formula & space group & method & remark & result \\
\hline
intermetallic K$_2$FeAg$_2$ & C2/m, No. 12 & ML-DFT-r2SCAN & - & elastic constant (C44) 11.6 GPa \\
Zn3GaPN2 & Pnma & ML-DFT-r2SCAN & - & elastic constant (C11) 221 GPa \\
intermetallic La$_5$Fe$_4$Zn & P4/mmm, No. 123 & ML-DFT-r2SCAN & - & colour CIELAB (L*) 80.9 \\
a-Ta$_2$O$_5$–SiO$_2$–Na$_2$O (60.8 mol% Ta$_2$O$_5$, 33.3 mol% SiO$_2$, 5.8 mol% Na$_2$O) & - & ML-r²SCAN+rVV10 & a learned potential made the glass & mean coordination of the cations 5.27 \\
Ba$_5$Ca$_5$Al$_2$Zn$_4$Sb$_4$ & P1, No. 1 & ML-DFT-r2SCAN & - & interband ε2 (5 eV) 5.50 \\
CaTi$_2$TeO$_8$ & C2/m, No. 12 & ML-r²SCAN+SOC & - & r2SCAN gap with the coupling 2.64 eV \\
C$_{18}$H$_{32}$N$_8$O$_2$ & P-1, No. 2 & ML-DFT-r2SCAN & - & vibrational free energy (50 K) 208.4 meV/atom \\
TaGeSe & P4/nmm, No. 129 & ML-DFT-r2SCAN & - & transverse sound speed 2.15 km/s \\